Estimated by a model fitted to DFT

ML-estimated r2SCAN+rVV10 predicts that P6/mmm YSi2(11-20) on R-3m RbNdO2(10-14) (remark: this method failed a lab check: work of separation) has an interface separation energy of 0.82 J/m^2.

ML-estimated r2SCAN+rVV10 predicts that P-3m1 Ti2O(0001) on Pbcm CaNb2O4(010) (remark: this method failed a lab check: work of separation) has an interface separation energy of 1.89 J/m^2.

ML-estimated r2SCAN+rVV10 predicts that the tetragonal TiAl3(112)/orthorhombic NaAlF4(010) interface (remark: this method failed a lab check: work of separation) has an interface separation energy of 0.25 J/m^2.

ML-estimated r2SCAN+rVV10 gives the rhombohedral Ni3Se2(10-11)/trigonal Ac2O3(0001) interface (remark: this method failed a lab check: work of separation) an interface separation energy of 1.03 J/m^2.

ML-estimated r2SCAN+rVV10 predicts that the Pt3Sn(111)/Cu2O(111) (cuprite structure) interface (remark: this method failed a lab check: a work of adhesion's change between two substrates) has a work of interfacial separation per unit area of 2.27 J/m^2.

ML-estimated r2SCAN+rVV10 predicts that the Pt(111)/Cu2O(111) (cuprite structure) interface (remark: this method failed a lab check: a work of adhesion's change between two substrates) has a work of interfacial separation per unit area of 2.32 J/m^2.

ML-estimated r2SCAN+rVV10 gives the rhombohedral SrSn2As2(0001)/fcc Cu(111) interface an interface separation energy of 1.35 J/m^2.

ML-estimated r2SCAN+rVV10 predicts that the hexagonal Ti(10-10)/trigonal HfS2(0001) interface (remark: this method failed a lab check: work of separation) has an interface separation energy of 2.36 J/m^2.

ML-estimated r2SCAN+rVV10 predicts that the NaCl-type PaAs(100)/tetragonal ZnSnP2(110) interface (remark: this method failed a lab check: work of separation) has an interface separation energy of 1.38 J/m^2.

ML-estimated r2SCAN+rVV10 gives P-421c Pd4Se(100) on P42/mnm RuO2(101) an interface separation energy of 2 J/m^2.

ML-estimated r2SCAN+rVV10 predicts that Pm-3m TbZn(111) on Fm-3m InTe(100) has an interface separation energy of 2.31 J/m^2.

ML-estimated r2SCAN+rVV10 gives the cubic MgAl2O4(100)/orthorhombic PdS2(001) interface an interface separation energy of 0.51 J/m^2.